Machine-learning estimates, not calculations

[surrogate r²SCAN] HfO2 (Pca21), Co migration by the interstitial mechanism, polar orthorhombic, charge +2: migration barrier = 2.76 eV
[ML-estimated r²SCAN] aluminium nitride, phosphorus–vacancy pair moving on the nitrogen sublattice, triply positive: migration barrier = 3.11 eV
[surrogate r²SCAN] bixbyite yttrium sesquioxide, phosphorus–vacancy pair moving on the yttrium sublattice, singly negative: migration barrier = 3.05 eV
[estimated HSE] ZnO (P63mc), Fe migration by the interstitial mechanism, wurtzite, charge +1: migration barrier = 0.48 eV